Machine-learning estimates, not calculations

We ran ML-predicted HSE06 on a strontium–beryllium defect pair (Sr<sub>Hf</sub>–Be<sub>i</sub>) in monoclinic hafnia in P2<sub>1</sub>/c, No. 14 (remark: shallow levels aren't counted) and found that its E(0/2+) - E<sub>VBM</sub> is 0.72 eV.

We ran ML-estimated HSE06 on a tin–titanium defect pair (Sn<sub>Al</sub>–Ti<sub>Al</sub>) in alpha-aluminum oxide (remark: shallow levels aren't counted) and found that its E(2-/1-) - E<sub>VBM</sub> is 6.77 eV.

We ran surrogate HSE06 on a gallium–selenium defect pair (Ga<sub>C</sub>–Se<sub>C</sub>) in beta-silicon carbide (remark: shallow levels aren't counted) and found that its E(1+/2+) - E<sub>VBM</sub> is 0.49 eV.

When a lithium–yttrium defect pair (Li<sub>Ga</sub>–Y<sub>Ga</sub>) in GaN (gallium nitride) is calculated with ML-HSE06 (remark: shallow levels aren't counted), the E(2-/1-) - E<sub>VBM</sub> is 1.25 eV.

We ran ML-predicted HSE06 on a lithium–tin defect pair (Li<sub>Si</sub>–Sn<sub>Si</sub>) in quartz (silica) in P3<sub>2</sub>21, No. 154 (remark: shallow levels aren't counted) and found that its E(3-/2-) - E<sub>VBM</sub> is 4.32 eV.

When As on Hf's site next to interstitial N in HfZrO4 in Pc (an ordered alloy) is calculated with ML-HSE06 (remark: shallow levels aren't counted), the E(2+/3+) - E<sub>VBM</sub> is 1.71 eV.

We ran ML-predicted HSE06 on a fluorine–manganese defect pair (F<sub>i</sub>–Mn<sub>i</sub>) in Si (silicon) (remark: shallow levels aren't counted) and found that its E(1+/2+) - E<sub>VBM</sub> is 0.09 eV.

We ran estimated HSE06 on a magnesium–phosphorus defect pair (Mg<sub>Si</sub>–P<sub>N</sub>) in β-silicon nitride in P6<sub>3</sub>/m, No. 176 (remark: shallow levels aren't counted) and found that its E(0/2+) - E<sub>VBM</sub> is 1.72 eV.